Estimates from a network trained on simulations for real and hypothetical materials:

We ran ML-r2SCAN on a rhombohedral AgInO$_2$(01$\bar{1}$5) slab (R$\bar{3}$m) (from the bulk band edges) and found that its valence band maximum below the vacuum level is 5.20 eV.
We ran ML-HSE06 on a triclinic Fe$_2$O$_{14}$P$_4$Ra(100) slab (P$\bar{1}$) (from the bulk band edges) and found that its valence band maximum below the vacuum level is 9.34 eV.
When an orthorhombic CaCdO$_2$(001) slab (Pnma) (from the bulk band edges) is calculated with ML-HSE06, the valence band maximum below the vacuum level is 6.65 eV.
We ran ML-r2SCAN on the (110) surface of GeO2 (Pca21) (from the bulk band edges) and found that its valence band maximum below the vacuum level is 8.99 eV.